These calculated values have been blurred a little, so none is exact.

Density functional theory with approximate r²SCAN puts the 3D migration energy barrier Em for Cl_i diffusion in fluorite-type calcium fluoride (1- charge state) (remark: In r2SCAN a form with the displaced host atom further from the guest, or the host further rearranged, lies up to 0.5 eV below the lowest compact form; The lowest form's or the saddle's largest moves, in the smaller cell and then in HSE06, add up to over 0.8 Å, so HSE06's value is less sure) at about 0.6 eV.
Approximate r2SCAN (Ansatz, grain ang: 14, mesh ang: 48, relaxed ang: 10) predicts the per-defect segregation energy for the nitrogen-decorated Σ11(113) boundary in cobalt (interstitial site no. 1, supercell of 2 base cells) to be about -0.51 eV.
In the approximate r²SCAN description of the Pd–vacancy pair moving on the Co sublattice in fluorite-type cobalt disilicide, the 3D migration energy barrier Em is 2.4 eV.
The approximate r2SCAN+rVV10 with HSE06 band edges number for the band offset CBM(MoSTe) − CBM(WSTe) of the 2D heterostructure MoSTe/WSTe is about -0.51 eV.
With exchange and correlation described by approximate r²SCAN, the total energy with the impurity replacing Si in the first atomic layer of Si minus that with it at the main interface site for Pb in place of Ge or Si at the interface of Ge on Si(001) (1.69×10¹⁴ per cm²) is 0.0 eV.
The approximate r²SCAN 3D migration energy barrier Em for O migration by the interstitial mechanism in AlAs (F-43m, zinc-blende, charge -2) is about 2.61 eV.
The approximate PBE0 metastable (-1/-2) charge transition level above the VBM for Ge at the Al position in α-alumina (R-3c, No. 167) is 8.17 eV.
The ΔSBH for electrons for substitutional Al at Ge site 15, coordinated by 5 Ti, 2 Ge and 2 Si, on the film side of the a-Ti0.50(Si,Ge)0.50/Si0.5Ge0.5 interface (wide sample 4), according to approximate HSE06 with spin–orbit coupling, is 0.00 eV.
Based on approximate HSE06, the segregation energy from bulk Ge for In substituting for Ge or Si at the Ge/Si(111) heterointerface (impurity sheet density 1.95×10¹⁴ cm⁻²) is estimated at 0.08 eV.
